Neural-network predictions for possibly hypothetical materials (not first-principles results)

formula; symmetry; theory; hydrostatic bulk modulus [GPa]
BaTa5Ni3; P4/nmm, No. 129; ML-DFT (r2SCAN); 92
Pt2HfO6; P-31m, No. 162; ML-DFT (r2SCAN); 224
Hf9Nb8V4Ni6; P-62m, No. 189; ML-DFT (r2SCAN); 155
PdMn3Rh3P4; P63/mmc, No. 194; ML-DFT (r2SCAN); 159
Ti2Ta4C3P3; C2/c; ML-DFT (r2SCAN); 232
HfTa3Mn8; P3m1, No. 156; ML-DFT (r2SCAN); 111
ScZr2C; P63/mmc; ML-DFT (r2SCAN); 100
PdMgGa; I4/m, No. 87; ML-DFT (r2SCAN); 89
MgNb2Ni3; P4/mmm, No. 123; ML-DFT (r2SCAN); 144
Bi2CuAsO6; P21/c, No. 14; ML-DFT (r2SCAN); 70
Zr11Cu8Si3Pd14; R3m, No. 160; ML-DFT (r2SCAN); 161
NiCu5; P4/mmm, No. 123; ML-DFT (r2SCAN); 175
Sr6In5As; Cmmm, No. 65; ML-DFT (r2SCAN); 31
Ba6GaCo8O19; R3; ML-DFT (r2SCAN); 102
RaH8NF7; R-3m, No. 166; ML-DFT (r2SCAN); 32
C6H5BF2O2; P21/c, No. 14; ML-r2SCAN+rVV10; 13
DyPt2Si; Pnma, No. 62; ML-DFT (r2SCAN); 162
HfNbCBi; Cm, No. 8; ML-DFT (r2SCAN); 113
Tm42ScNi9Sb15; P2221, No. 17; ML-DFT (r2SCAN); 73
Pr2MgSi2; P4/mbm, No. 127; ML-DFT (r2SCAN); 73
Sc5TiAl2Zn2; P4mm, No. 99; ML-DFT (r2SCAN); 79
La2Ag2SO3; Cm, No. 8; ML-r2SCAN+rVV10; 82
La3Ag2Sn4; C2/m, No. 12; ML-DFT (r2SCAN); 62
Zn3Ga3Al; R-3, No. 148; ML-DFT (r2SCAN); 70
HoNb3O9; P21/m, No. 11; ML-DFT (r2SCAN); 127
Ga2FeNiPt; P-3m1; ML-DFT (r2SCAN); 163
Na2ZnP6; I4/mmm; ML-DFT (r2SCAN); 28
ZnRhAg2; Pmmn; ML-DFT (r2SCAN); 136
Hf2PdTa3; R-3m, No. 166; ML-DFT (r2SCAN); 177
Na6O(MoO4)2; Fm-3m, No. 225; ML-DFT (r2SCAN); 48
Sc2MgAg; P4/mmm; ML-DFT (r2SCAN); 64
Zn3SiAg2Au2; I4/mmm; ML-DFT (r2SCAN); 110